Estimates, from a fitted model

# ML-estimated bulk modulus [GPa]; ML-estimated atomic volume [Å³]; ML-estimated Young's modulus [gigapascals]; ML-estimated coefficient of thermal conductivity [W/(m K)]
B5 Ba4 is 31.1 25.9 45.4 3.1
Ba0.996Cr0.003Mg0.001CO3 is 49.4 15.10 57 2.3
Cr2 Ga6 La2 Li1 is 79 19.07 116 2.1
CdTe<sub>0.95</sub>S<sub>0.05</sub> is 42.4 32.9 38.3 2.8
CdMoH2O5 is 47.1 12.24 52 1.9
Ce1 O8 S2 is 36.0 13.65 50 2.7
SnTe<sub>0.7</sub>S<sub>0.3</sub> is 37.4 29.8 50 1.0
La1 Ni4 Tl1 is 119 15.63 115 15
Ni4Sb10.77Sn1.23 is 87 22.5 107 20
GdCoO3 is 177 10.54 236 5.6
Er1 F10 Sr1 Ta1 is 45.5 14.39 64 1.2
Ba1 Nd1 O5 Ru2 is 134 13.42 165 3.1
SF2 is 9.9 16.95 15.0 1.8
In1 Ir2 O2 Sb1 is 173 15.37 170 5.3
RhNiCoCu is 183 12.00 189 75
SrScMnCrSb5 is 57 24.6 71 3.7
Fe1 Lu1 S3 is 69 19.75 87 1.9
In4 Ni1 O7 is 189 12.05 181 8
LaGdMg3Si3Rh is 77 20.3 120 6.5
Li2P7Pd12 is 139 14.64 95 12
O4 Sb1 is 41.9 13.90 87 7.2
B1 Ce1 Ir3 is 218 15.05 167 6.1
Li2PrNiSbO6 is 125 11.03 169 2.2
Ru3PtO8 is 277 10.54 254 33
Ho2 Ni3 Si2 is 125 15.93 174 12
Eu1 F1 S1 (P4/nmm) is 92 17.51 106 2.6
Al2Si0.935O4.408F0.64H1.36 is 114 9.70 178 5.5
Co1 Cr1 Fe1 In1 is 146 13.68 151 5.1
N7 Sc1 Si4 Sr1 is 192 11.05 303 6.4
Nb<sub>0.1</sub>Mo<sub>0.9</sub> is 255 15.72 326 100
Ba1 C2 N2 Se2 is 17.0 23.2 23.3 1.9
As2 Mg1 Nb1 is 100 18.61 148 7.3